| formula | space group | system | theory | remark | transition level above valence band (0/-1) [eV] |
|---|---|---|---|---|---|
| SiS2 (silicon disulfide) | I-42d | Nb-for-Si substitution | ML-r2SCAN with HSE06 band edges | further charges may be stable | 3.02 |
| GeO (germanium monoxide) | Pca2_1 | Ga-for-Ge substitution | ML-HSE06 hybrid DFT | further charges may be stable | 0.90 |
| BS2 (boron disulfide) | P2_1/c | Cl-for-S substitution | ML-r2SCAN+rVV10 with HSE06 band edges | further charges may be stable | 1.62 |
| CaHfV2O8 | I-4m2 | Nb-for-Hf substitution | ML-r2SCAN with HSE06 band edges | further charges may be stable | 4.06 |
| Sc3Al3Ga2N8 | Cm | N-on-Al antisite defect | ML-r2SCAN with HSE06 band edges | further charges may be stable | 2.51 |
| Sr6ZrO8 | Fm-3m | Ta-for-Zr substitution | ML-HSE06 hybrid DFT | further charges may be stable | 5.29 |
| TaNb2CoBi2S8O4 | C2/m | N-for-O substitution | ML-HSE06 hybrid DFT | further charges may be stable | 0.12 |
| AgLiCdSnS4 | I-4 | vacant Sn site | ML-r2SCAN with HSE06 band edges | further charges may be stable | 1.71 |
| BaSnS3 | Pnma | Al-for-Sn substitution | ML-r2SCAN+rVV10 with HSE06 band edges | further charges may be stable | 0.46 |
| SrAgAsO4 | Cmcm | N-for-O substitution | ML-DD-RSH-CAM | further charges may be stable | 2.94 |
| Tl3IClF | P21/m | F vacancy | ML-r2SCAN+rVV10 with HSE06 band edges | further charges may be stable | 2.60 |
| AlSiO2N | Pbca | Al-on-N antisite defect | ML-r2SCAN with HSE06 band edges | further charges may be stable | 4.66 |